compound  theory  remark  Young's modulus [GPa]
a-B0.61H0.39 (density 1.476 g/cm³)  ML-r²SCAN+rVV10  a learned potential made the glass  78
amorphous Ge65Al22Ta13 oxide  ML-r²SCAN+rVV10  a learned potential made the glass  62
a-In2O3-ZrO2-Ga2O3 (molar ratio 29.8:47.3:22.9)  ML-r²SCAN+rVV10  a learned potential made the glass  117
a-W0.54Zr0.46O2.25N0.2  ML-r²SCAN+rVV10  a learned potential made the glass  73
a-GeO2-Al2O3 (molar ratio 73.4:26.6)  ML-r²SCAN+rVV10  a learned potential made the glass  86
a-La0.61Si0.3Hf0.09O1.41N0.19  ML-r²SCAN+rVV10  a learned potential made the glass  85
Ni49Cu34B17 metallic glass  ML-DFT (r2SCAN)  a learned potential made the glass; the modulus is about 15% above a fully relaxed glass's  112
amorphous Al36La25Hf21Sr18 oxide  ML-r²SCAN+rVV10  a learned potential made the glass  95
amorphous Hf74Al20Sr6 oxide  ML-r²SCAN+rVV10  a learned potential made the glass  143
Fe56B23Cu21 metallic glass  ML-DFT (r2SCAN)  a learned potential made the glass; the modulus is about 15% above a fully relaxed glass's  158
Ta84Mo13Co3 metallic glass  ML-DFT (r2SCAN)  a learned potential made the glass; the modulus is about 15% above a fully relaxed glass's  142
a-Se96Zr4  ML-r²SCAN+rVV10  a learned potential made the glass  12.3